Machine-learning estimates, not calculations

With ML-estimated r2SCAN+rVV10, we obtain for a SrMg2N2 (0001)/BiOF (001) stack a work of separation of 0.75 J/m². With ML-estimated r2SCAN+rVV10, we obtain for P42/nmc HgI2(001) on Fd-3m ZnRh2O4(110) a work of separation of 0.87 J/m².